Properties predicted by machine learning for materials that may not exist (not simulated directly).

- orthorhombic HfP₂ (hafnium diphosphide) (Pnma, No. 62), P–Hf exchange defect, charge: 0: ML-r²SCAN formation energy of a close antisite pair 3.6 eV
- monoclinic Pd1 S3 Te1 (C2/m, No. 12), Te–Pd exchange defect, charge: 0: ML-r2SCAN+rVV10 formation energy of a close antisite pair 1.4 eV
- Li2CdGeSeS3 (Cm), Cd and Li on each other's sites, charge: 0: ML-r²SCAN formation energy of a close antisite pair 0.4 eV
- tetragonal B1 Ca1 N3 Sr2 (P4/mmm, No. 123), Ca–Sr exchange defect, charge: 0: ML-r²SCAN formation energy of a close antisite pair -0.1 eV
- hexagonal Ag1 La1 Ni1 (P6̄2m, No. 189), Ni–Ag exchange defect, charge: 0: ML-r²SCAN formation energy of a close antisite pair 0.4 eV
- hexagonal Hf6 Pt1 Sb2 (P6̄2m, No. 189), Pt–Sb exchange defect, charge: 0: ML-r²SCAN formation energy of a close antisite pair 1.9 eV
- orthorhombic Cs1 F5 O1 Ti1 Zn1 (Imma, No. 74), F–O exchange defect, charge: 0: ML-r²SCAN formation energy of a close antisite pair 0.7 eV
- orthorhombic Ag1 Ca1 (Pnma, No. 62), Ag–Ca exchange defect, charge: 0: ML-r²SCAN formation energy of a close antisite pair 2.0 eV